Surrogate-model predictions

compound, symmetry, case, theory, remark, result
monoclinic HfO2, P21/c, Ta–W complex (Ta_Hf–W_Hf), ML-estimated DFT-HSE06, shallow levels aren't counted, (0/−1) defect level above the top of the valence band 4.85 eV
wurtzite AlN, P63mc, O–O complex (O_N–O_N), estimated DFT-HSE06, shallow levels aren't counted, (0/−2) defect level above the top of the valence band 5.57 eV